Estimates for ideal, clean interfaces

| Compound | Method | Remark | Work of separation (WoS) [J/m²] |
|---|---|---|---|
| Mo$_{2}$GaC(10$\bar{1}$0) grown on BaZnOS(110) | ML-r2SCAN+rVV10 | this method failed a lab check: work of separation | 1.5 |
| RuO$_{2}$(110) grown on TiTc(110) | ML-r2SCAN+rVV10 | - | 4.5 |
| P42/mnm IrO2(100) on Cmcm TaB(001) | ML-r2SCAN+rVV10 | - | 5 |
| Cu$_{3}$Sn(100) grown on Co$_{2}$MnSi(110) | ML-r2SCAN+rVV10 | - | 3.1 |